Surrogate-model predictions

compound	symmetry	system	functional	pair binding energy (positive = bound) for neutral pair from neutral constituents [eV]
o-hafnium(IV) oxide	Pca2<sub>1</sub>, #29	phosphorus-fluorine pair (P<sub>O</sub>–F<sub>i</sub>)	ML-predicted HSE06	2.79